Values estimated by a neural network for real and hypothetical materials.

monoclinic ZnGa2TeS3 [#10] by ML-r²SCAN+rVV10 shifted to the HSE06 gap -> static electronic birefringence 0.11
Rb3ScAs2 [Ibam] by ML-r²SCAN+rVV10 shifted to the HSE06 gap -> estimated onset energy in excess of the band gap Eg 0.61 eV
orthorhombic VSi3Pt16Rh8 [#44] by ML-r²SCAN -> imaginary part of the dielectric constant due to interband transitions at 2 eV 28
Ti2Ni3Al [Cmmm] by ML-r²SCAN -> reflectance at the dip minimum 42 %
monoclinic SrSnV2O8 [#12] by ML-r²SCAN -> polaronic electron mass 11 mₑ
tetragonal Mg3Mn2Pd [#123] by ML-r²SCAN -> visible light transmittance of a 10 nm film 29 %
ScY2AlBi [P-3] by ML-r²SCAN -> B/G 1.7
tetragonal TiAsIrGa [#119] by ML-r²SCAN -> ΔHf (incl. SOC) -0.6 eV/atom
Zn3Co2ZrO9 [Pmc21] by ML-r²SCAN -> Curie–Weiss θ -9 K
B4CoP [P4/mcc] by ML-r²SCAN -> imaginary part of the dielectric constant due to interband transitions at 0.75 eV 30
orthorhombic Rb2NaAgO2 [#58] by ML-r²SCAN+rVV10 -> spacing of the two lowest CBs 0.3 eV
trigonal AlWN [#156] by ML-r²SCAN -> Fermi-surface rms average of vF 6.1 ×10⁵ m/s